compound & space group & theory & remark & predicted band gap [eV] \\
\hline
Al2GaP3 & P61 & ML-G0W0 with spin-orbit coupling & - & 2.7 \\
triclinic Sr$_4$CdSi$_2$SnO$_{10}$ & P$\bar{1}$ & ML-HSE & - & 3.4 \\
hexagonal CaPo$_2$Sb$_4$Te$_{10}$ & P$\bar{6}$2m & ML-HSE & - & 0.4 \\
cubic Ga$_3$Li$_4$Ge$_3$O$_{12}$Br & P$\bar{4}$3n & ML-HSE & - & 5.1 \\
monoclinic SnCo$_3$Ti$_4$NaO$_{12}$ & C2/m & ML-HSE & - & 2.0 \\
monoclinic Li2Y2PuSnS6 & #12 & ML-DD-r²SCANH with spin-orbit coupling & - & 1.5 \\
NaPtAtO6 & P312 & ML-HSE & - & 2.0 \\
BiMgO3 & P21/c & ML-HSE & - & 2.3 \\
monoclinic Zn$_2$Si$_3$CN$_4$ & P2$_1$ & ML-evGW0 & - & 5.3 \\
tetragonal Nb$_4$Hf$_3$Ba$_8$O$_{24}$ & I4/mmm & ML-HSE & - & 3.8 \\
triclinic PtGa$_2$In$_2$Tl$_6$Se$_{10}$ & P$\bar{1}$ & ML-HSE & - & 1.3 \\
monoclinic Pr$_3$TbLi$_4$H$_{16}$ & Pm & ML-HSE & 4f levels left out & 2.5 \\
trigonal MgSc$_4$B$_4$ON$_2$ & P$\bar{3}$m1 & ML-HSE & - & 0.0 \\
Sn3GeMo4O16 & Pm & ML-DD-RSH-CAM with spin-orbit coupling & - & 4.4 \\
ZnMnS2 & P3m1 & ML-HSE & - & 3.4 \\
monoclinic SnAg$_3$MnGeS$_7$ & C2 & ML-HSE & - & 0.1 \\
orthorhombic PdTiKO$_4$ & Imma & ML-HSE & - & 1.8 \\
Li3AlSnO4(CO3) & P21/m & ML-HSE & - & 5.1 \\
orthorhombic Hf$_4$PbSr$_{23}$O$_{32}$ & Cmmm & ML-G0W0 with spin-orbit coupling & - & 4.7 \\
monoclinic CuK$_6$F$_{12}$ & C2/m & ML-HSE & - & 1.7 \\
monoclinic Rh$_3$Fe$_3$NbSc$_3$O$_{17}$ & P2$_1$/c & ML-HSE & - & 0.5 \\
SbGa2O2F5 & P-1 & ML-HSE & - & 4.8 \\
orthorhombic SnRaO$_3$ & Amm2 & ML-DD-r²SCANH with spin-orbit coupling & - & 3.5 \\
trigonal BeScRbCl$_6$ & P3 & ML-HSE & - & 5.4 \\